Estimates for ideal, clean interfaces

With ML-r²SCAN+rVV10, we obtain for hexagonal NbN (10-10)/cubic K2Se (111) (remark: this method failed a lab check: work of separation) a work of separation of 0.48 J/m².
Calculations on Pnma TiSi(210) on Pnnm RuSb2(101) with ML-r²SCAN+rVV10 (remark: this method failed a lab check: work of separation) yield a work of separation of 2.29 J/m².
Calculations on antiperovskite Na3OCl (110)/orthorhombic LaGaO3 (001) with ML-r²SCAN+rVV10 yield a work of separation of 0.79 J/m².
With ML-r²SCAN+rVV10, we obtain for cubic Co2MnSi (211)/hexagonal Re (0001) a work of separation of 4.71 J/m².
With ML-r²SCAN+rVV10, we obtain for tetragonal TiAl3 (112)/cubic Sc4C3 (110) (remark: this method failed a lab check: work of separation) a work of separation of 1.91 J/m².
With ML-r²SCAN+rVV10, we obtain for R-3m Cs2O(0001) on R-3m Ba3Nb2O8(0001) a work of separation of 0.35 J/m².
Calculations on P4132 Ta3Al2C(110) on Fm-3m Rh(111) with ML-r²SCAN+rVV10 yield a work of separation of 5.38 J/m².
With ML-r²SCAN+rVV10, we obtain for hexagonal MnAs (10-10)/tetragonal Ga2Te5 (101) (remark: this method failed a lab check: work of separation) a work of separation of 0.71 J/m².
With ML-r²SCAN+rVV10, we obtain for Pmmn Cu3Sn(100) on Pnma BaH2(100) (remark: this method failed a lab check: work of separation) a work of separation of 1.25 J/m².
With ML-r²SCAN+rVV10, we obtain for hexagonal Ti (0001)/bcc Ta (111) a work of separation of 4.77 J/m².
Calculations on Pnma SrRuO3(010) on P4/nmm LaSF(001) with ML-r²SCAN+rVV10 (remark: this method failed a lab check: work of separation) yield a work of separation of 2.12 J/m².
With ML-r²SCAN+rVV10, we obtain for P63/mmc Be(0001) on P6/mmm YSi2(10-11) a work of separation of 1.9 J/m².
With ML-r²SCAN+rVV10, we obtain for hexagonal YB2 (10-10)/orthorhombic SrGa2Te4 (010) (remark: this method failed a lab check: work of separation) a work of separation of 1.37 J/m².
With ML-r²SCAN+rVV10, we obtain for fcc Pt (111)/ilmenite-type CaSnO3 (0001) (remark: this method failed a lab check: work of separation) a work of separation of 0.79 J/m².
Calculations on trigonal Er2O2Se (0001)/cubic BP (111)B with ML-r²SCAN+rVV10 yield a work of separation of 1.15 J/m².
With ML-r²SCAN+rVV10, we obtain for trigonal Ti2O (0001)/trigonal SiTe2 (10-10) a work of separation of 2.97 J/m².